Estimates for ideal, clean interfaces

crystal, theory, remark, work of separation [J/m²]
Mo(110)/V₆Si₅(011) stack, ML-predicted r²SCAN+rVV10, -, 4.36
Pm-3m LaCd(111) on P6322 Ni3N(0001), ML-predicted r²SCAN+rVV10, -, 3.12
Pbcn AlTaO4(010) on Pm-3m RbAu(110), ML-predicted r²SCAN+rVV10, -, 0.69
I4/mmm TiAl3(101) on P42/mnm Bi2MgO6(100), ML-predicted r²SCAN+rVV10, this method failed a lab check: work of separation, 5.59